Surrogate-model predictions

tetragonal WB(001)/cubic CoAl(110); estimated r²SCAN+rVV10; work of separation (WoS) 4.31 J/m2